Machine-learning estimates, not calculations

P-1 CaGe2O5(010) with an I41/amd YSi2(001) overlayer by ML-r²SCAN+rVV10 (remark: this method failed a lab check: work of separation) -> work of separation 0.73 J/m²
C2/m Pt3Si(110) with a Pm-3m PrHg(100) overlayer by ML-r²SCAN+rVV10 -> work of separation 3.58 J/m²